{"compound": "tetragonal Cu₃Zn₂O₅", "space_group": "P4₂/mmc", "system": "substitutional carbon on the oxygen site", "method": "ML-r2SCAN with HSE06 band edges", "remark": "further charges may be stable", "trap level Et − Ev (0/−) [eV]": 1.69}